Approximate values from a learned model for real and hypothetical materials (not calculations)

* AlIn$_2$Ga$_9$N$_{12}$ (P2/m): ML-r2SCAN+rVV10 hole mass 1.44 m_0
* CaTiSn2O7 (P2): ML-r2SCAN hole mass 4.4 m_0
* Li2YScC2 (Pbcn): ML-r2SCAN hole mass 0.60 m_0
* Ba3BAsS7 (Pnma): ML-r2SCAN+rVV10 hole mass 1.73 m_0
* HgGe$_3$Se$_4$ (P6$_3$mc): ML-r2SCAN+rVV10 hole mass 0.58 m_0
* Ho$_4$SiCBr$_2$Cl$_2$ (P31c): ML-r2SCAN+rVV10 hole mass 0.98 m_0
* SrCaMnS$_3$ (Cmcm): ML-r2SCAN hole mass 4.9 m_0
* seleninyl fluoride (P2$_1$): ML-r2SCAN+rVV10 hole mass 4.0 m_0
* Ca$_4$LaLiTi$_4$O$_{15}$ (Cmmm): ML-r2SCAN+U hole mass 2.27 m_0
* RbSrAlF$_6$ (Imma): ML-r2SCAN hole mass 10.2 m_0
* Na2Zr6BeHgCl16 (P-1): ML-r2SCAN+rVV10 hole mass 5.0 m_0
* MgV2Sb3IrRh2 (Cc): ML-r2SCAN hole mass 1.77 m_0
* C2HCl5 (P21/c): ML-r2SCAN+rVV10 hole mass 6.4 m_0
* lanthanum indate (Imma): ML-r2SCAN hole mass 1.14 m_0
* Li$_4$CoRuO$_6$ (P-1): ML-r2SCAN+rVV10 hole mass 6.7 m_0
* CuMg$_{31}$O$_{32}$ (P2$_1$): ML-r2SCAN+U hole mass 19.8 m_0